Estimates for ideal, clean interfaces

ML-r2SCAN+rVV10 gives WC-type ZrTe(10-10) on top of hexagonal ZrNi3(0001) a work of separation of 1.73 J/m².